Estimated by a model fitted to DFT

{"formula": "Os(0001) on Y-ended YB2(11−21) (aluminium diboride structure)", "xc": "ML-r2SCAN+rVV10", "remark": "this method has passed no lab check, and failed one on pairs that react", "work of separation [J m-2]": 2.8}
{"formula": "film of V₃Si(100) on Ni(111)", "xc": "ML-r2SCAN+rVV10", "work of separation [J m-2]": 4.78}
{"formula": "C2/m Ni3Sn4(001) on Fm-3m Ir2P(100)", "xc": "ML-r2SCAN+rVV10", "work of separation [J m-2]": 4.24}
{"formula": "Pnma SrRuO3(010) on P63/mmc Ta2AlC(0001)", "xc": "ML-r2SCAN+rVV10", "work of separation [J m-2]": 4.87}
{"formula": "film of BiGaO₃(100) on ScTaO₄(010)", "xc": "ML-r2SCAN+rVV10", "work of separation [J m-2]": 1.51}
{"formula": "film of AlB₂(10-11) on Zr(0001)", "xc": "ML-r2SCAN+rVV10", "work of separation [J m-2]": 4.22}
{"formula": "film of TiRe(110) on Ni₃N(0001)", "xc": "ML-r2SCAN+rVV10", "work of separation [J m-2]": 5.65}
{"formula": "film of IrGe(001) on Ag(100)", "xc": "ML-r2SCAN+rVV10", "work of separation [J m-2]": 2.18}
{"formula": "film of Ge₂ON₂(110) on ZnGa₂S₄(100)", "xc": "ML-r2SCAN+rVV10", "work of separation [J m-2]": 0.57}
{"formula": "I-42m Cu2CdGeTe4(110) on F-43m InP(110)", "xc": "ML-r2SCAN+rVV10", "work of separation [J m-2]": 0.87}
{"formula": "Pnnm FeSe2(010) on P63mc MgTe(10-10)", "xc": "ML-r2SCAN+rVV10", "work of separation [J m-2]": 0.68}
{"formula": "P4/mbm Mo3B2(110) on I-42d CuInSe2(101)", "xc": "ML-r2SCAN+rVV10", "remark": "this method failed a lab check: work of separation", "work of separation [J m-2]": 2.77}
{"formula": "film of NiSi₂(111) on TmIn₃(111)", "xc": "ML-r2SCAN+rVV10", "work of separation [J m-2]": 1.95}
{"formula": "Cmcm CaAg(001) on P-3m1 Sc2C(0001)", "xc": "ML-r2SCAN+rVV10", "work of separation [J m-2]": 1.74}
{"formula": "film of NiMnSb(111) on FeNi₃(100)", "xc": "ML-r2SCAN+rVV10", "work of separation [J m-2]": 4.06}
{"formula": "film of MgCl₂(0001) on Y₃TaO₇(110)", "xc": "ML-r2SCAN+rVV10", "work of separation [J m-2]": 0.46}